{"compound": "3C-SiC (110)/Yb interface", "method": "ML-r2SCAN with HSE06 band edges", "remark": "this method failed a lab check", "electron barrier [eV]": 0.7}
{"compound": "tetragonal Sr4P2O (110) deposited on cubic GaSb (100)", "method": "ML-r2SCAN+rVV10 with HSE06 band edges", "valence offset (film less substrate) [eV]": -0.8}
{"compound": "Pmn21 Cu2HgSiSe4(010) on Fm-3m SnF3(100)", "method": "ML-r2SCAN+rVV10 with HSE06 band edges", "valence offset (film less substrate) [eV]": 2.3}
{"compound": "AlN (000-1)/Ta2AlC interface", "method": "ML-r2SCAN meta-GGA", "interface energy [J/m²]": 1.2}
{"compound": "film of bcc Mo (111) on tetragonal PbTiO3 (100)", "method": "ML-r2SCAN+rVV10 with HSE06 band edges", "remark": "this method failed a lab check", "electron barrier [eV]": 0.4}
{"compound": "MgCa2SeS2", "space_group": "P3m1", "method": "ML-r2SCAN meta-GGA", "hole mass [m_e]": 0.9}
{"compound": "polar orthorhombic hafnia-structured ZrO2 (210)/Cu (001) interface", "method": "ML-r2SCAN+rVV10 with HSE06 band edges", "electron barrier [eV]": 2.0}
{"compound": "Sc2Pt on Si(111), with segregated Se", "method": "ML-r2SCAN with HSE06 band edges", "remark": "this method failed a lab check", "electron barrier [eV]": 0.3}
{"compound": "Mn2La2RaO7", "space_group": "I4/mmm", "system": "(100) surface", "method": "ML-r2SCAN meta-GGA", "work function [eV]": 2.4}
{"compound": "RuSr2O5", "space_group": "Pnma", "system": "F_O", "method": "ML-HSE06 hybrid DFT", "remark": "further charges may be stable", "transition level above valence band (+1/0) [eV]": 1.0}
{"compound": "film of C15 YRh2 (111) on tetragonal Ca4As2O (001)", "method": "ML-r2SCAN+rVV10 with HSE06 band edges", "remark": "this method failed a lab check", "electron barrier [eV]": 0.4}
{"compound": "Al2InN3", "space_group": "Cc", "method": "ML-r2SCANh", "static dielectric constant": 9}
{"compound": "ordered Sc0.5Al0.5H3NCl3", "space_group": "P-1", "method": "ML-r2SCAN+rVV10", "mean electron effective mass [m_e]": 13}
{"compound": "In2BaO4", "space_group": "P21/m", "system": "K_Ba, optimal growth conditions for forming the defect", "method": "ML-r2SCAN with HSE06 band edges", "remark": "further charges may be stable", "formation energy with Fermi level in mid gap [eV]": 0.5}
{"compound": "LiCl (001)/Mg (0001) interface", "method": "ML-r2SCAN+rVV10 with HSE06 band edges", "electron barrier [eV]": 3.6}
{"compound": "Y2B2O", "space_group": "R-3m", "method": "ML-HSE06 hybrid DFT", "estimated band gap [eV]": 0.0}
{"compound": "amorphous Hf–Al–Y–Si–O–N (16.6 at.% Hf, 12 at.% Al, 7 at.% Y, 5.8 at.% Si, 29.3 at.% O and 29.3 at.% N)", "method": "ML-r2SCAN+rVV10", "remark": "a learned potential made the glass", "formation energy [eV/atom]": -2.5}
{"compound": "PdSb2 on 4H-SiC(0001)", "method": "ML-r2SCAN meta-GGA", "interface energy [J/m²]": 1.7}
{"compound": "Zr2Si on AlGaAs2(110)", "method": "ML-r2SCAN with HSE06 band edges", "remark": "this method failed a lab check", "electron barrier [eV]": 0.7}
{"compound": "NpTe4S12", "space_group": "I41/a", "system": "(101) surface, from the bulk band edges", "method": "ML-r2SCAN meta-GGA", "ionization energy [eV]": 5.9}
{"compound": "HfIn2I4Br2", "space_group": "C2/m", "system": "(001) surface", "method": "ML-r2SCAN+rVV10", "ionization energy [eV]": 6.1}
{"compound": "amorphous Si54Mg46 oxynitride with 18% N", "method": "ML-r2SCAN meta-GGA", "remark": "a learned potential made the glass", "static dielectric constant": 8}
{"compound": "amorphous Zr19.7Y7.6Hf7.3O65.4", "method": "ML-r2SCAN+rVV10", "remark": "a learned potential made the glass", "density [g/cm³]": 6.3}
{"compound": "Sr4Ti3O10", "space_group": "I4/mmm", "method": "ML-r2SCAN meta-GGA", "mean lattice thermal conductivity with one isotope of each element at 300 K by the Boltzmann equation in r2SCAN [W/(m K)]": 4}
{"compound": "Cr impurity in W at T = 700 K", "method": "ML-r2SCAN meta-GGA", "free energy of segregation to grain boundaries [eV]": -0.6}
{"compound": "Si19Te8", "space_group": "R3c", "system": "N on Si's site", "method": "an ML model of the study of a defect (r2SCAN, against HSE06's band edges)", "remark": "further charges may be stable", "defect's formation energy in mid-gap, under the growth that favours it [eV]": 3.4}
{"compound": "ZnIn2Cs3Sb12", "space_group": "C2", "method": "ML-r2SCAN meta-GGA", "estimated band gap [eV]": 0.2}
{"compound": "AgSrSeF", "space_group": "P4/nmm", "system": "(102) surface, from the bulk band edges", "method": "ML-r2SCAN meta-GGA", "ionization energy [eV]": 4.5}
{"compound": "amorphous Si60Y31Al9 oxide", "method": "ML-r2SCAN meta-GGA", "remark": "a learned potential made the glass", "estimated gap with tail states [eV]": 4.7}
{"compound": "amorphous GeTeSe (atomic ratio Ge:Te:Se = 56:22:22)", "method": "ML-r2SCAN with HSE06's shift", "remark": "a learned potential made the glass; this method failed a lab check", "estimated Tauc gap [eV]": 0.5}
{"compound": "fcc Ni", "system": "dilute Co dopant", "method": "ML-r2SCAN meta-GGA", "heat of solution from its element [eV]": 0.0}
{"compound": "Nb2BaSb", "space_group": "P42/mmc", "method": "ML-r2SCAN+rVV10", "bulk modulus [GPa]": 69}